All results below come from a machine-learned surrogate that estimates what the named method would give; none is a calculation or measurement. Some random noise has been added.

Our estimated r2SCAN+rVV10 estimate of the relaxed film-substrate work of separation for the Au(111)/Ta3N5(011) (pseudobrookite structure) interface after the addition of C at a coverage of 1 ML (remark: this method failed its lab check) is 0.8 J/m2.
The table lists the estimated r2SCAN dopant segregation energy (positive if the dopant prefers the semiconductor interior to every interface site) for a single Se atom replacing Si at the interface that Si(001) forms with Tl (remark: an idealized interface) as about -2.52 eV.
For the relaxed work of adhesion of a layer of Cu3Au(111) on a substrate of rutile-type IrO2(110) with an amount of F equivalent to 1/2 ML sandwiched between them (remark: not checked against measurements), estimated r2SCAN yields 1.1 J/m2.
Here the work of separation after relaxation for the Mo(110)/rock salt-type NaCl(110) stack with an amount of F equivalent to 0.42 ML between the layers (remark: not checked against measurements) is given by estimated r2SCAN as 0.69 J/m2.
The estimated r2SCAN+rVV10 separation energy per unit area (after relaxation, impurity kept on the side that minimizes the energy) for the RuAl(110)-on-W-ended tungsten carbide-type WC(0001) interface carrying 4.1 atoms of N per square nanometre (remark: this method has passed no lab check, and failed one on pairs that react) is 3.78 J/m².
Method: estimated HSE06; property: binding energy (cost of moving the two defects far apart, all species neutral); structure: the nearest-neighbour configuration of the Mn_i defect and an interstitial Ti atom in HfO2 (P21/c); value: about 0.4 eV.
The estimated HSE06 functional places the neutral complex binding energy for a defect pair in zinc-blende GaP with Sb at a site normally held by Ga next to the Ag-on-Ga substitution at 2.32 eV.
Turning to the C_N substitutional defect next to the Nb-on-B substitution in BN (F-43m), the estimated HSE06 binding energy (cost of moving the two defects far apart, all species neutral) amounts to 4.6 eV.
For a system consisting of a single Pt atom replacing Ca and the C_F substitutional defect in adjacent positions in the fluorite CaF2 lattice (remark: all defects neutral), the estimated HSE06 defect-pair binding energy is 7.97 eV.
Estimated r2SCAN+rVV10 puts the impurity-modified work of separation for the Ga(010)/WSi-ended W5Si3-type W5Si3(110) boundary decorated with 8.0e14 atoms/cm² of S (remark: this method has passed no lab check, and failed one on pairs that react) at 0.9 J/m2.
In this work, the pair dissociation energy (energy needed to split the neutral pair into isolated neutral defects) for the nearest-neighbour configuration of interstitial Ni and interstitial Ni in Si (Fd-3m) at the estimated HSE06 level is 0.7 eV.
The estimated HSE06 value of the defect binding energy (pair and separate parts all uncharged, positive means bound) for P substituting for O with an extra Co atom between lattice sites as its nearest neighbour in SrTiO3 (I4/mcm) is 3.2 eV.
Q: What is the estimated r2SCAN minimum segregation energy (interface minus semiconductor interior, at the most favourable site) for an extra Sc atom between lattice sites at the buried interface of YGe (CrB type)-covered SiGe(001) (remark: an idealized interface)? A: about -2.0 eV.
Applied to the nearest-neighbour pair of Br substituting for S and Nb occupying one W site in bulk 2H-WS2, estimated HSE06 gives the pair binding energy (neutral charge states, negative if unbound) as 1.77 eV.
What does estimated HSE06 give for the total association energy (energy released when the vacancy and all dopants come together, all species neutral) of a vacancy decorated with one Sn and two Ga on adjacent substitutional sites in Ge? 2.1 eV.
Estimated interfacial dopant segregation energy for the Rh2Sn/Ge(001) interface with the Al_i defect (remark: an idealized interface) (estimated r2SCAN): about -2.9 eV.
The predicted relaxed separation work for In(101) on fluorite-type CoSi2(110) with H at a dose of 1.1e15 cm^-2 where the two meet (remark: not checked against measurements), using estimated r2SCAN, is about 0.3 J/m².
